Predictions of a model fitted to DFT for known or invented materials (not calculations).

formula  symmetry  system  method  remark  result
melt-quenched amorphous Hf-doped Al2O3 (17 cation % Hf)  -  -  ML-r²SCAN+rVV10  a learned potential made the glass  density ρ 4.6 g/cc
melt-quenched amorphous niobium-germanium-arsenic-antimony (30 at.% Nb, 28 at.% Ge, 37 at.% As and 5 at.% Sb)  -  -  ML-r²SCAN+rVV10  a learned potential made the glass  energy of formation ΔE_f -0.2 eV/atom
Gd2CdO4  C2/c  -  ML-r²SCAN0  -  ε_∞ 3.8
Ni2La2O5  P42/m  T = 300 K  ML-r²SCAN+U  -  isotope-pure lattice thermal conductivity (LTC) 11 W/(m·K)
Fm-3m Ni(110) on P-4m2 AlInP2(100) [zincblende (110)]  -  -  ML-r²SCAN+rVV10 with HSE06 band edges  this method failed a lab check  electron barrier height 1.1 eV
Cu2PoO4  I41/a  -  ML-r²SCAN+U  -  ΔE_f -0.9 eV/atom
In(101)/ML phosphorene junction  -  -  ML-r²SCAN+rVV10  -  W_ad (unrelaxed) 0.5 J m⁻²
Na8Sc15Al3Ag12Sn2  I4/mmm  -  ML-r²SCAN  -  bulk modulus 40 GPa
Ca2NiUS6  P21/c  -  ML-r²SCAN+U  without LO-TO splitting  highest-frequency Γ mode without LO–TO splitting 374 cm-1
Sn2Y4Se5  Immm  -  ML-GGA-PBEsol  -  resistivity ρ at 300 K 41 uOhm cm
LiGaS2  Pna21  -  ML-r²SCAN  -  valence-band hole effective mass 1.2 mₑ
crystalline Ti3NbN4/amorphous Al2O3 stack  -  -  ML-r²SCAN  a learned potential made the glass; this method failed a lab check  EWF 3.4 eV